Surrogate-model predictions:

With ML-r²SCAN, we obtain for orthorhombic zirconium vanadium sulfide (Zr₉V₄S) (space group Cmcm) (remark: without LO-TO splitting) a highest-frequency Γ mode without LO–TO splitting of 301 1/cm. With ML-r²SCAN+U, we obtain for trigonal strontium cobalt oxide (Sr₁₈Co₁₂O₃₅) (space group P3̄1m) a predicted band gap of 1.0 eV.